Estimated by a model fitted to DFT

molybdenite (MoS2) (P63/mmc), C on S's site next to In on Mo's site
functional: surrogate HSE06
stabilization energy of the pair in C_S(0) + In_Mo(-1) → C_S–In_Mo(-1): 0.46 eV